Estimated by a model fitted to DFT

According to ML-predicted r2SCAN+rVV10, C2/c BiO2(100) on C2/c LaNbO4(010) has a W_sep of 0.4 J/m².